Datasheet — platinum silicide (Pt₅Si₃)
ML-estimated thermal expansion coefficient α ........ 15 10⁻⁶ K⁻¹